Estimated by a model fitted to DFT

crystal, space group, system, method, remark, result
alpha-aluminum oxide, "R-3c, no. 167", pair made of vanadium in an interstitial position and La on the Al site, ML-estimated HSE06, shallow levels aren't counted, (3+/2+) charge transition level above the VBM 2.34 eV
HfO2, Pca21, Be_Hf-V_Hf complex, ML-predicted HSE06, -, energy released by the reaction Be_Hf(-2) + v_Hf(-2) → Be_Hf–v_Hf(-4) 0.39 eV
3C-SiC, F-43m, complex of F substituting for Si and Sn substituting for Si, estimated HSE06, -, energy released by the reaction F_Si(-1) + Sn_Si(0) → F_Si–Sn_Si(-1) 0.73 eV